According to ML-r²SCAN shifted to the HSE06 gap, Gd2O2(CN2) in P63mc has a predicted absorption onset energy minus bandgap of 0.159 eV.

At the ML-r2SCAN level, Y₇Th₃NbMo₃O₂₈ in I-4m2 shows a m*_h,∥c of 8.5 m_e.

According to ML-r²SCAN+rVV10, amorphous Ge29Te52S19 (remark: a learned potential made the glass) has an average coordination number of 2.6.

According to ML-r2SCAN, Zr₃Ti₄Nb₃V₄Mo₈ in C2/m has a reflectance at a wavelength of 633 nm of 61.1 %.

At the ML-r2SCAN level, Ti₂ZnSi₇PtW in Pmmm shows a reflectance at a wavelength of 450 nm of 51.5 %.

According to ML-r2SCAN, MgPtAl₃ in P2₁/m has an E_coh of 4.14 eV/atom.

At the ML-r2SCAN level, MnPd6Si4 in P-6m2 shows a CIELAB lightness L* of 75.6.

At the ML-r²SCAN shifted to the HSE06 gap level, MgZrNi₂Bi₂ in I-42d shows a refractive index in the long-wavelength limit of 4.87.